ML-DFT-r2SCAN gives Ac2TiCoSi7O20 (Immm) a r2SCAN electronic dielectric constant of 3.0.
ML-DFT-HSE06 predicts that Ga₅As₂SbS₃ (Pmm2, no. 25) has an ε_inf of 8.
ML-r²SCAN and r²SCAN+rVV10 gives In4Ge2Se5S5 (P1) an ε_inf of 6.2.
ML-DFT-HSE06 predicts that MnGeTeO₆ (P321, no. 150) has an ε_inf of 3.7.
ML-DFT-r2SCAN gives SrMg2WN4 (P3121) a r2SCAN electronic dielectric constant of 5.0.
ML-DFT-r2SCAN predicts that Sr3YRuO6 (R-3c) has an ε_inf of 4.8.
ML-r²SCAN and r²SCAN+rVV10 predicts that NaTmTe₂ (R3̄m, no. 166) has an ε_inf of 6.6.
ML-DFT-r2SCAN gives Tl₂CeCl₆ (P2₁/c, no. 14) a r2SCAN electronic dielectric constant of 4.0.
ML-DFT-r2SCAN predicts that ThSn₂O₆ (Pca2₁, no. 29) has an ε_inf of 4.3.
ML-DFT-HSE06 gives Bi3AsSe6 (P21/m) an ε_inf of 14.
ML-r²SCAN+U and PBEsol+U gives Sr4CaMgRh2O12 (P-1) an ε_inf of 12.
ML-DFT-r2SCAN predicts that Te7O6F30 (R-3) has a r2SCAN electronic dielectric constant of 2.2.